Crystal & Symmetry & Method & Result \\
\hline
cubic SrO (100)/zinc-blende BeTe (110) heterointerface & - & ML-r2SCAN+rVV10 with HSE06 band edges & barrier height for electrons going from the substrate to the film 2.7 eV \\
AuRu4Pd7Sc4 & I-4, No. 82 & ML-r2SCAN & ρ_0λ product 18 ×10⁻¹⁶ Ω m² \\